Calculated results with some random noise added

{"formula": "molybdenite (MoS₂)", "sg": "P6₃/mmc", "case": "W–H complex (W_{Mo}–Hᵢ)", "xc": "approximate DFT-HSE06", "binding energy for neutral defects (positive if bound) [eV]": -0.01}
{"formula": "4H-SiC", "sg": "P6₃mc", "case": "carbon–silicon divacancy (V_{C}–V_{Si})", "xc": "approximate DFT-HSE06", "remark": "v_Si can rearrange into a lower defect", "binding energy for V_{C}⁰ + V_{Si}³⁻ ⇌ (V_{C}–V_{Si})³⁻ (positive if bound) [eV]": 3.36}
{"formula": "zinc-blende BAs", "case": "C–H complex (C_{As}–Hᵢ)", "xc": "approximate DFT-HSE06", "binding energy for C_{As}⁻ + Hᵢ⁰ ⇌ (C_{As}–Hᵢ)⁻ (positive if bound) [eV]": 1.53}
{"formula": "m-HfO₂", "case": "N–Sn complex (N_{O}–Sn_{Hf})", "xc": "approximate DFT-HSE06", "remark": "the host may rearrange around N_O–Sn_Hf(+5); N_O(+5) may not be converged", "binding energy for N_{O}⁵⁺ + Sn_{Hf}⁰ ⇌ (N_{O}–Sn_{Hf})⁵⁺ (positive if bound) [eV]": 0.39}